Values estimated by a neural network

With ML-r2SCAN meta-GGA, we obtain for CaCoRuSn2 [I-4m2] an energy width ΔE of the hyperbolic window of 0.000 eV.
Calculations on tetragonal Ag3Y2Ca [No. 123] with ML-r2SCAN meta-GGA yield an energy width ΔE of the hyperbolic window of 0.000 eV.